Estimated by a model fitted to DFT

ML-r2SCAN+rVV10 predicts that Pnma IrSi(011) on I4/mcm Hf2Si(101) has a work of separation W_sep of 3.52 J/m2.